Machine-learning estimates, not calculations

Mo2C(010)/TcP3(100) / estimated r²SCAN+rVV10 (remark: this method failed a lab check: work of separation) / separation work: 3.58 J m-2
VB2(10-11)/TaSi2(10-11) / estimated r²SCAN+rVV10 / separation work: 3.01 J m-2
Sb2Te(0001)/cubic ZnS(111)B / estimated r²SCAN+rVV10 (remark: this method failed a lab check: work of separation) / separation work: 0.41 J m-2
NbRu(101)/TlInSe2(100) / estimated r²SCAN+rVV10 (remark: this method failed a lab check: work of separation) / separation work: 1.89 J m-2
Fm-3m LaTe(100) on Fm-3m Li3Sb(100) / estimated r²SCAN+rVV10 (remark: this method failed a lab check: work of separation) / separation work: 0.98 J m-2
Ru7B3(0001)/HfGe2(010) / estimated r²SCAN+rVV10 / separation work: 4.32 J m-2
V2GaC(0001)/CuBSe2(101) / estimated r²SCAN+rVV10 (remark: this method failed a lab check: work of separation) / separation work: 2.75 J m-2
SrZnO2(001)/TiS2(0001) / estimated r²SCAN+rVV10 / separation work: 0.61 J m-2
CuScO2(11-20)/Cu2CdSnS4(001) / estimated r²SCAN+rVV10 / separation work: 0.77 J m-2
Ta2C(10-10)/TiB2(0001) / estimated r²SCAN+rVV10 / separation work: 6.29 J m-2
PbCl2(100)/GaSb(110) / estimated r²SCAN+rVV10 / separation work: 0.43 J m-2
CuInSe2(101)/Ag2SiS3(10-1) / estimated r²SCAN+rVV10 / separation work: 0.41 J m-2
Fm-3m YH2(111) on Pm-3n Nb3Pt(111) / estimated r²SCAN+rVV10 / separation work: 2.71 J m-2
Ru(0001)/MgAu(110) / estimated r²SCAN+rVV10 / separation work: 3.04 J m-2
Fm-3m KCl(100) on Pnma BaI2(001) / estimated r²SCAN+rVV10 / separation work: 0.29 J m-2
SrTl(110)/Cu2HgGeS4(001) / estimated r²SCAN+rVV10 (remark: this method failed a lab check: work of separation) / separation work: 1.16 J m-2